Surrogate-model predictions

hafnium oxide [P2_1/c], migration of the Se_O–V_O pair, monoclinic, q = -2 by ML-r2SCAN -> migration barrier 3.5 eV
tungsten diselenide [P6_3/mmc], B_i diffusion, bulk 2H, q = +1 by estimated r2SCAN -> migration barrier 1.13 eV
hafnium silicate [I4_1/amd], As_i diffusion, zircon-type, q = 0 by ML-predicted r2SCAN -> migration barrier 0.51 eV
tin dioxide [P4_2/mnm], N_i diffusion, rutile, q = +5 by ML-estimated r2SCAN -> migration barrier 1.11 eV
Y3Al5O12 [Ia-3d], Ga migration by the interstitial mechanism, garnet, charge +1 by ML-predicted r2SCAN -> migration barrier 0.64 eV
silicon [Fd-3m], migration of the I_Si–V_Si pair, diamond-cubic, q = +1 by ML-predicted HSE06 -> migration barrier 1.97 eV
zirconia [P4_2/nmc], Zn_i diffusion, tetragonal, q = +2 by estimated r2SCAN -> migration barrier 1.68 eV
tantalum nitride [P-6m2], migration of the Sb_N–V_N pair, WC-type by surrogate r2SCAN -> migration barrier 5.47 eV